# Output of a DFT surrogate

ML-r²SCAN run on LaIrC2 [P41] finished: R at λ = 550 nm = 44.7 %
ML-r²SCAN run on Ce4Rh12Zn [Im-3m, no. 229] finished: unscreened intraband plasma energy = 3.51 eV
ML-r²SCAN run on Ce2Ni7P4 [Pmn2_1, no. 31] finished: atomic volume = 13.7 Å^3/atom
ML-r²SCAN run on Ti6BP2 [P-62m] finished: spectral position of the reflectivity minimum = 472 nm